{"formula": "Cu5F (131) surface", "sg": "Cmmm, no. 65", "xc": "an ML model of the study of adsorption in HSE06+D4 (starting from r2SCAN's structures)", "E_ads(H) from HSE06+D4 [eV]": -0.45}